Estimates, from a fitted model

NaP6H4NO3: ML-estimated volume per atom = 14.87 Å³